Estimates from a network trained on simulations for known or invented materials.

glassy Ge₂₄Sb₄₀S₃₆; ML-r²SCAN with HSE06's shift (remark: a learned potential made the glass; this method failed a lab check); estimated Tauc band gap: 0.49 eV
MnPt4Zn5 [Pmma]; ML-DFT (r2SCAN); plasma energy: 4.66 eV
AgMg(110) on rutile-structured TiO₂(101); ML-r²SCAN+rVV10 with HSE06 band edges; Schottky barrier Φ_n: 0.37 eV
orthorhombic YLiRb₂Sb₂ [Ibam], Sn incorporated on the Sb sublattice (Sn_Sb); ML-r²SCAN+rVV10 with HSE06 band edges (remark: further charges may be stable); ε(0/-) − E_v: 0.74 eV
C9H10NO9Tb [P-1], (010) surface, from the bulk band edges; ML-hybrid DFT (HSE06) (remark: 4f levels left out); VBM depth below vacuum: 7.15 eV
Zr(101̄0)–single-layer HfS₂ interface; ML-r²SCAN+rVV10; rigid work of separation: 2.88 J m-2
InGaAs (62.5% In)–In₀.₇₅Al₀.₂₅As₀.₇₅P₀.₂₅ heterointerface, strained to InP (001); ML-HSE06 with spin–orbit coupling (remark: this method failed a lab check); VBM of the first layer relative to the second layer: 0.22 eV
In0.6875Ga0.3125As/In0.25Al0.4375Ga0.3125As0.8125P0.1875 on Ge(110); ML-HSE06 with spin–orbit coupling (remark: this method failed a lab check); VBM of the first layer relative to the second layer: 0.52 eV
Ge–SiGe (87.5% Ge) heterointerface, strained to Al₀.₃₁₂₅Ga₀.₆₈₇₅As (001); ML-HSE06 with spin–orbit coupling (remark: this method failed a lab check); VBM of the first layer relative to the second layer: 0.10 eV
Cr2Co6Si7Pb [P4/nmm]; ML-DFT (r2SCAN); bulk modulus: 131 GPa
In₀.₁₂₅Ga₀.₈₇₅As₀.₁₂₅Sb₀.₈₇₅–GaAs heterointerface, strained to In₀.₂₅Al₀.₇₅As (001); ML-HSE06 with spin–orbit coupling (remark: this method failed a lab check); VBM of the first layer relative to the second layer: 0.87 eV
trigonal NbSc₃N₄ [P31m]; ML-DFT (r2SCAN); bulk modulus: 239 GPa
cubic Ag₃Li₂B [P4₃32]; ML-DFT (r2SCAN); plasma energy: 2.02 eV
LaOF(001)/RuAs₂(010) heterostructure; ML-r²SCAN+rVV10 with HSE06 band edges; VBM of the film relative to the substrate: -2.27 eV
tetragonal ditantalum silicide [I4/mcm]; ML-DFT (r2SCAN); estimated bandgap energy: 0.00 eV
Hg2Mn2S7 [Fd-3m], (100) surface; ML-DFT (r2SCAN); workfunction: 5.65 eV
HgSe [P3221], Br on Se's site; an ML model of the study of a defect (r²SCAN+rVV10, against HSE06's band edges) (remark: further charges may be stable); mid-gap defect formation energy in the most favourable chemical-potential limit: 0.35 eV
In [Fm-3m], dilute Te solute; ML-DFT (r2SCAN); ΔH_sol (elemental solute reference): 0.11 eV
TiC(100)–single-layer WSi₂N₄ interface; ML-r²SCAN+rVV10 with HSE06 band edges (remark: this method failed a lab check); Schottky barrier Φ_n: 1.39 eV
Fm-3m Pt(110) on Fd-3m TiW(111) [bcc (111)], fit 3; ML-r²SCAN+rVV10 (remark: this method failed a lab check); work of separation W_sep: 6.71 J m-2
hexagonal gallium(II) telluride [P6₃/mmc], Ga_Te–Te_Ga double antisite, charge: 0; ML-DFT (r2SCAN); formation energy of a pair of neighbouring anti-site defects: 3.19 eV
triclinic Co(VO)₂(AsO₄)₂·4H₂O [P1̄]; ML-r²SCAN+U and HSE06; optical dielectric constant: 3.11
glassy Ge₂₂As₅₀S₂₈; ML-r²SCAN+rVV10 (remark: a learned potential made the glass); gravimetric density: 4.08 g/cc
I4/mmm HfH2(101) on Ibam SiSe2(010); ML-r²SCAN+rVV10 with HSE06 band edges (remark: this method failed a lab check); Schottky barrier Φ_n: 0.59 eV